orthorhombic BeCa2Sb2 (Cmc21)
functional: ML-r²SCAN and r²SCAN+rVV10
refractive index n: 3.2

monoclinic MoBi2In2Mn3O12 (P21)
functional: ML-HSE06
refractive index n: 2.3

orthorhombic VO2 (Pnma)
functional: ML-r²SCAN, of the electrons alone, at long wavelengths
refractive index n: 2.6

Ba6ScAl(BO3)6 (R-3)
functional: ML-HSE06
refractive index n: 1.8

triclinic TiCaO3 (P-1)
functional: ML-r²SCANh, of the electrons alone, at long wavelengths
refractive index n: 1.8

FeAs2O6 (P-31m)
functional: ML-HSE06
refractive index n: 2.0

hexagonal Sr3Ba3As4Sb2 (P-62m)
functional: ML-HSE06
refractive index n: 2.8

orthorhombic La2SeS2 (Immm)
functional: ML-r²SCAN and r²SCAN+rVV10
refractive index n: 2.3

triclinic Rb2Si4W2O13 (P1)
functional: ML-HSE06
refractive index n: 1.7

triclinic KSnSeO4F (P-1)
functional: ML-r2SCAN
refractive index n: 1.7

triclinic Rb2U3O14Ti2 (P-1)
functional: ML-r2SCAN
refractive index n: 1.9

monoclinic NiSiSe3 (C2/m)
functional: ML-r²SCAN and r²SCAN+rVV10
refractive index n: 2.8

orthorhombic In2ZnS4 (Pnma)
functional: ML-HSE06
refractive index n: 2.5

GeSiSb2As2 (Pnma)
functional: ML-r2SCAN
refractive index n: 3.6

BaCa3Cu2O6 (Cm)
functional: ML-HSE06
refractive index n: 2.1

C14H24Br12SnN8Nb6 (Fm-3m)
functional: ML-HSE06
refractive index n: 2.0

tetragonal Fe8MnZn3S16 (P-4m2)
functional: ML-HSE06, on the structure from r²SCAN+U, of the electrons alone, at long wavelengths
refractive index n: 2.9

Ca4Bi2O (I-42d)
functional: ML-r²SCAN and r²SCAN+rVV10
refractive index n: 3.1

cubic TiTe3As6S8 (Pa-3)
functional: ML-r2SCAN
refractive index n: 3.4

rhombohedral CuNbNaGeF12 (R-3)
functional: ML-HSE06
refractive index n: 1.44

orthorhombic Zn3CaO4 (Pmn21)
functional: ML-HSE06
refractive index n: 1.9

cubic TiSr6O8 (Fm-3m)
functional: ML-HSE06
refractive index n: 1.8

LuH3 (P-3c1)
functional: ML-HSE06
refractive index n: 2.7

hexagonal KCuS2 (P63/mmc)
functional: ML-HSE06
refractive index n: 2.3

monoclinic CuNb3Br2O7 (C2)
functional: ML-r²SCAN and r²SCAN+rVV10
refractive index n: 2.4

triclinic BiMnF3 (P-1)
functional: ML-r²SCAN+U+rVV10 and HSE06
refractive index n: 2.0

Sc2ZrSnO6 (R3)
functional: ML-r²SCAN and HSE06
refractive index n: 2.2

tetragonal Sn2CdSrP4 (I-4)
functional: ML-r²SCAN and r²SCAN+rVV10
refractive index n: 3.1

FeMg2InO6 (R3)
functional: ML-r2SCAN
refractive index n: 2.6

orthorhombic Cs2P2Se6 (Immm)
functional: ML-HSE06
refractive index n: 2.2

triclinic Ga2BeSeS3 (P1)
functional: ML-HSE06
refractive index n: 2.4

monoclinic Cr3ErSeSClO8 (P21/c)
functional: ML-r²SCAN and HSE06
refractive index n: 2.0